Estimated by a model fitted to DFT

formula	symmetry	case	theory	binding energy (positive if they attract) (v_Hf(-1) + v_Hf(-1) → v_Hf–v_Hf(-2)) [eV]
HfO2	Pca2_1, orthorhombic	complex formed by the Hf vacancy and the Hf vacancy (V(Hf)–V(Hf))	ML-HSE06	1.39